# Surrogate-model predictions for real and hypothetical materials (not calculations)

With ML-r2SCAN+rVV10, we obtain for monoclinic aluminum tin selenide (Al4SnSe7) [Pc, monoclinic] an estimated band gap E_g of 2.8 eV.
Calculations on tetragonal Mg-Ga-Ag compound Mg4Ga14Ag [I4/mmm, tetragonal] with ML-DFT-r2SCAN yield an estimated band gap E_g of 0.0 eV.